Surrogate-model predictions

monoclinic HfO2, interstitial lithium next to an oxygen interstitial by ML-HSE06 -> binding energy (positive if they attract) (between neutral defects) 3.19 eV